| formula | symmetry | functional | shear modulus [GPa] |
|---|---|---|---|
| MgZr2Ag | P4/mmm, #123 | ML-r²SCAN | 34 |